At the ML-r²SCAN and r²SCAN+rVV10 level, CsCuS$_{4}$ (cesium copper sulfide) in P2$_{1}$2$_{1}$2$_{1}$, No. 19 shows a double refraction of 0.54.

At the ML-HSE06 level, LaCrWO$_{6}$ (lanthanum chromium tungsten oxide) in Pna2$_{1}$, No. 33 shows a double refraction of 0.09.

According to ML-r²SCAN, Li3AsO4 in Pmn21 has a double refraction of 0.02.

At the ML-r²SCAN level, NaCuF$_{4}$ (sodium copper fluoride) in P2$_{1}$/c, No. 14 shows a double refraction of 0.20.